Surrogate-model predictions for known or invented materials (not calculations):

chalcopyrite CuAlTe2(103) covered by tetragonal Cu2ZnSiTe4(103) by ML-r2SCAN+rVV10 with HSE06 band edges => valence offset (film less substrate) 0.26 eV